About these data: all values are estimated by a machine-learned model of the named method and are neither calculated nor measured. Some random noise has been added.

We consider the Ag interstitial directly beside the Pt_i defect in Si2N2O (Cmc21), for which the ML-predicted HSE06 defect-pair binding energy (all species neutral, positive for attraction) is about 1.6 eV.
The value we adopt for the ML-predicted HSE06 interstitial trapping energy of a dopant-vacancy complex of composition N4V in germanium after capturing a single O interstitial (remark: all defects neutral) is 1.59 eV.
The predicted interfacial work of separation for the Pt3Sn(111)/CaF2(111) (fluorite structure) junction incorporating a sheet density of 1.2e15 H atoms per cm² (remark: this method failed a lab check: a work of adhesion's change between two substrates), using ML-predicted r2SCAN+rVV10, is 0.5 J/m2.
The value we adopt for the ML-predicted HSE06 neutral-pair binding energy (positive when the pair is more stable than its separate neutral parts) of the first-neighbour pair formed by Ti at a site normally held by W and substitutional Cl on the S site in WS2 (P63/mmc) is 1.7 eV.
ML-predicted HSE06 predicts the interstitial trapping energy (energy before capture minus energy after, neutral charge states throughout) for the Fe interstitial bound to the vacancy-dopant cluster C4V in Si (Fd-3m) to be 1.2 eV.
In this work, the bulk-to-interface transfer energy (dopant energy at the best interface site minus that in the semiconductor) for the Pd_i defect placed at the TiSi-on-Ge(111) interface (remark: an idealized interface) at the ML-predicted r2SCAN level is -1.5 eV.
For a single Nb interstitial at an interface site in the amorphous Si0.6Ca0.4O1.16N0.29/SiGe(001) stack (remark: an idealized interface; a learned potential made the glass), we find the ML-predicted r2SCAN interface segregation energy (referenced to the dopant inside the semiconductor, negative if the best interface site attracts it) to be about -1.8 eV.
The ML-predicted HSE06 functional places the defect-pair binding energy for one Li atom in an interstitial position in the first coordination shell of one Al atom in place of a host Zr atom in ZrSiO4 (remark: all defects neutral) at 5.3 eV.
